Rough figures, taken from calculations and perturbed at random.

With the approximate PBE0 functional, the charge-state transition level (+/0) referenced to the VBM for the Al_In–Mg_In complex in bixbyite In2O3 (Ia-3, cubic) (remark: the host may rearrange around Al_In–Mg_In(+1)) works out to 0.8 eV.
Approximate HSE06 predicts the segregation energy from bulk GaAs for the GaAs/Ge(110) heterojunction with F incorporated interstitially at the interface (1.46×10¹⁴ per cm²) to be -0.24 eV.
In this work, the binding energy of the complex (positive if bound) for neutral defects for the Al_Ge–Y_Ge complex in alpha-quartz GeO2 (remark: Al_Ge–Y_Ge can rearrange into a lower defect; Y_Ge can rearrange into a lower defect) at the approximate HSE06 level is about 1.8 eV.
For B migration by the vacancy mechanism in GaSb (F-43m, zinc-blende, on Ga's site, paired with a vacancy of Ga, charge -3), we find the approximate HSE06 barrier to long-range migration in three dimensions to be about 2.15 eV.
As for the Ga_Si point defect in layer 1 of Si0.5Ge0.5/a-Ti0.50(Si,Ge)0.50 interface sample 9 (site 1, coordination environment: 1 Ti, 2 Ge, 2 Si), the ΔSBH for electrons with approximate r²SCAN (VASP, relaxed) comes out at 0.10 eV.
The approximate r2SCAN prediction for the segregation energy from bulk In0.5Ga0.5P of Si substituting for Ga or In at the In0.5Ga0.5P/GaAs(001) interface (0.78×10¹⁴ per cm²) is 0.10 eV.
Next is Sb_Ge or Sb_Si at the Si0.5Ge0.5/Si(110) interface (1.19×10¹⁴ per cm²) (remark: the alloy is an ordered stand-in), where approximate HSE06 puts the solute partitioning energy from silicon into Si0.5Ge0.5 at 0.0 eV.
